Machine-learning estimates, not calculations

estimated HSE06 gives the indium–oxygen complex (In$_{\mathrm{C}}$–O$_{\mathrm{C}}$) in cubic carbon (space group Fd-3m, no. 227) (remark: shallow levels aren't counted) a transition level above valence band (-1/-2) of 4.83 eV.

ML-HSE06 predicts that the beryllium–fluorine complex (Be$_{\mathrm{Ga}}$–F$_{\mathrm{i}}$) in gallium arsenide (remark: shallow levels aren't counted) has a transition level above valence band (0/-2) of 0.72 eV.

ML-estimated HSE06 gives C on Hf's site next to Ca on Hf's site in monoclinic HfO2 (space group P21/c) a binding energy (positive if they attract) (between neutral defects) of 1.67 eV.

ML-predicted HSE06 predicts that the lithium–vacancy complex (Li$_{\mathrm{Zn}}$–V$_{\mathrm{Zn}}$) in zinc telluride has a binding energy (positive if they attract) (Fermi level at the conduction band's bottom) of -0.64 eV.